Learned estimates of DFT results for materials that may not exist.

Crystal, Symmetry, Method, Result
AuPd2Al5Nb2Ba, P-43n, ML-r²SCAN, wavelength (dip in reflectance) 482 nm
film of B2 TiRe(110) on tetragonal Ba3In2O6(001), -, ML-r2SCAN+rVV10, interface dipole 2.13 eV